formula	symmetry	theory	formation enthalpy [eV atom⁻¹]
C₅H₇N₅O₂S	P2₁/c	ML-r2SCAN+rVV10	-0.21
Cs₃SrTl₂SeF₅	P1	ML-r2SCAN+rVV10	-2.55
Ba₄NiTeO₈	Cmmm	ML-r2SCAN+rVV10	-2.43
Ni₂₀GaSn₂B₆	Fm3̄m	ML-r2SCAN	-0.27